Rough figures, taken from calculations and perturbed at random

approximate HSE06 run on hexagonal La2O3, complex of a Ge_La substitution and interstitial hydrogen finished: binding energy (positive if they attract) (Ge_La(+1) + H_i(+1) → Ge_La–H_i(+2)) = 0.74 eV